Properties predicted by machine learning for materials that may not exist:

an ML model of the study of a defect (r2SCAN, against HSE06's band edges) run on CuMg4Zn12Be2AlTe20 (space group P1, triclinic), Tb substitutional on Zn (remark: further charges may be stable) finished: defect formation enthalpy at mid-gap E_F under the growth conditions most favourable to the defect = 1.97 eV
an ML model of the study of a defect (r2SCAN+rVV10, against HSE06's band edges) run on Be3Ge2SiAs6 (space group I-42d), interstitial Cu (remark: further charges may be stable) finished: defect formation enthalpy at mid-gap E_F under the growth conditions most favourable to the defect = 1.66 eV